# A fitted model's guesses for materials that may not exist (not first-principles results)

Ba4Sb2Se (I-42d, #122) / ML-r²SCAN / electronic dielectric permittivity εel (r2SCAN meta-GGA): 8
NaTaO3 (Amm2, #38) / ML-r²SCAN / high-frequency relative permittivity: 4.5
TiTeCl3F5 (Cm, #8) / ML-r²SCAN / electronic dielectric permittivity εel (r2SCAN meta-GGA): 3.0
Ho2TeS2 (P-3m1) / ML-r²SCAN / high-frequency relative permittivity: 6.9